Estimated by a model fitted to DFT

surrogate r²SCAN+rVV10 run on Ti₂C(111) grown on Ag₃Sn(100) finished: ideal work of separation = 3.52 J m-2
surrogate r²SCAN+rVV10 run on Co(0001)/fluorite-structured CdF₂(111) interface (remark: this method failed a lab check: a work of adhesion's change between two substrates) finished: ideal work of separation = 0.85 J m-2
surrogate r²SCAN+rVV10 run on I4/mcm CuAl2(110) on R3m Sb2TeSe2(0001) (remark: this method failed a lab check: work of separation) finished: ideal work of separation = 0.56 J m-2
surrogate r²SCAN+rVV10 run on K(100) grown on MnIr(112) finished: ideal work of separation = 1.36 J m-2
surrogate r²SCAN+rVV10 run on YIr₂(100) grown on fcc Co(111) finished: ideal work of separation = 3.6 J m-2
surrogate r²SCAN+rVV10 run on Hf₃Ge₂(110) grown on BaSnO₃(110) (remark: this method failed a lab check: work of separation) finished: ideal work of separation = 3.5 J m-2
surrogate r²SCAN+rVV10 run on CrB₄(001) grown on Pd₃Sn(111) finished: ideal work of separation = 3.13 J m-2
surrogate r²SCAN+rVV10 run on CoGa₃(001) grown on Ag(100) finished: ideal work of separation = 2.14 J m-2
surrogate r²SCAN+rVV10 run on RuO₂(110) grown on CdSnAs₂(100) (remark: this method failed a lab check: work of separation) finished: ideal work of separation = 1.25 J m-2
surrogate r²SCAN+rVV10 run on Hf₅Te₄(110) grown on CaH₂(011) (remark: this method failed a lab check: work of separation) finished: ideal work of separation = 0.94 J m-2
surrogate r²SCAN+rVV10 run on AgGaSe₂(110) grown on LaVO₄(010) finished: ideal work of separation = 0.71 J m-2
surrogate r²SCAN+rVV10 run on YPt₃(111) grown on SrMg₂As₂(0001) (remark: this method failed a lab check: work of separation) finished: ideal work of separation = 1.67 J m-2
surrogate r²SCAN+rVV10 run on Cu₃Al(100) grown on MgWO₄(010) (remark: this method failed a lab check: work of separation) finished: ideal work of separation = 0.88 J m-2
surrogate r²SCAN+rVV10 run on Al(111) grown on ScTaO₄(110) (remark: this method failed a lab check: work of separation) finished: ideal work of separation = 0.8 J m-2
surrogate r²SCAN+rVV10 run on PrH₂(110) grown on CaNb₂O₆(100) (remark: this method failed a lab check: work of separation) finished: ideal work of separation = 1.15 J m-2
surrogate r²SCAN+rVV10 run on Na(110) grown on Co₂AlSi₂(112̄0) finished: ideal work of separation = 1.36 J m-2
surrogate r²SCAN+rVV10 run on NiAl(110)/N-terminated ε-Fe2N-structured Ta₂N(112̄1) interface (remark: this method has passed no lab check, and failed one on pairs that react) finished: ideal work of separation = 2.51 J m-2
surrogate r²SCAN+rVV10 run on Zr₂Ni(110) grown on SnTe(111) (remark: this method failed a lab check: work of separation) finished: ideal work of separation = 2.55 J m-2
surrogate r²SCAN+rVV10 run on CuZn(110)/MnP-structured NiSi(210) interface (remark: this method has passed no lab check, and failed one on pairs that react) finished: ideal work of separation = 2.78 J m-2
surrogate r²SCAN+rVV10 run on TiSb₂(110) grown on SiO₂(101) (P4₁2₁2) (remark: this method failed a lab check: work of separation) finished: ideal work of separation = 2.13 J m-2
surrogate r²SCAN+rVV10 run on Pd₄Se(001) grown on InF₃(101̄4) (remark: this method failed a lab check: work of separation) finished: ideal work of separation = 1.11 J m-2
surrogate r²SCAN+rVV10 run on Pbca HfO2(010) on Ibam SiSe2(110) finished: ideal work of separation = 0.45 J m-2
surrogate r²SCAN+rVV10 run on P63/mmc TaS2(0001) on P-31c Ti6O(0001) finished: ideal work of separation = 3.36 J m-2
surrogate r²SCAN+rVV10 run on Ni(001)/rhombohedral MoB2-structured MoB₂(011̄2) interface (remark: this method has passed no lab check, and failed one on pairs that react) finished: ideal work of separation = 4.28 J m-2